Predictions of a model fitted to DFT for materials that may not exist:

* Ge6P6Th [P6/mmm], (0001) facet: ML-RPBE DFT-RPBE adsorption energy E_ads of C 3.83 eV
* Ba4Cu3Si [Pmm2]: ML-r²SCAN incompressibility 22.8 GPa